* MgAlGaSe4 [I-4, #82]: ML-r2SCAN+rVV10 and r2SCAN polaron binding energy E_p (holes) 52 meV